# Output of a DFT surrogate for possibly hypothetical materials

Crystal, Theory, Intergranular segregation free energy [eV]
N in Cu at 850 K, ML-DFT (r2SCAN), -0.57
phosphorus in aluminum at 900 K, ML-DFT (r2SCAN), -0.56
B in Ni at 550 K, ML-DFT (r2SCAN), -1.63
niobium in molybdenum at 600 K, ML-DFT (r2SCAN), -0.13
sulfur in palladium at 400 K, ML-DFT (r2SCAN), -1.16
potassium in molybdenum at 750 K, ML-DFT (r2SCAN), -2.26
Fe in Cu at 700 K, ML-DFT (r2SCAN), -0.14
rhodium in copper at 800 K, ML-DFT (r2SCAN), -0.13
thallium in silver at 800 K, ML-DFT (r2SCAN), -0.23
Ba in Co at 650 K, ML-DFT (r2SCAN), -2.21
platinum in titanium at 600 K, ML-DFT (r2SCAN), -0.42
oxygen in nickel at 900 K, ML-DFT (r2SCAN), -1.26
gallium in copper at 400 K, ML-DFT (r2SCAN), -0.23
Ga in W at 400 K, ML-DFT (r2SCAN), -1.02
Ir in Al at 450 K, ML-DFT (r2SCAN), -0.63
Tl in Cu at 700 K, ML-DFT (r2SCAN), -0.73